Estimates, from a fitted model

# ML-estimated band gap [eV]; ML-estimated heat of formation [eV/atom]; ML-estimated maximum zone-centre phonon frequency [cm⁻¹]; ML-estimated high-frequency dielectric constant; ML-estimated room-temperature thermal conductivity [W/(m K)]
BiFe3(BSe3)4 is 1.0, -0.35, 790, 8.7, 1.7
La2.55Pr0.45S4 is 2.1, -2.45, 310, 6.9, 2.0
BaTcO3 is 1.2, -2.46, 630, 6.7, 5.3
Rb2Co0.95Cu0.05H8P4O16 is 3.8, -1.89, 2700, 2.30, 1.7
Al0.89Ga0.11P is 2.5, -0.77, 460, 7.5, 24
SrErLiS3 is 3.6, -2.22, 330, 4.89, 2.2
SrSiHgS4 is 3.2, -1.16, 550, 5.3, 0.72
Sb6PtSe11 is 0.9, -0.27, 220, 16.2, 0.9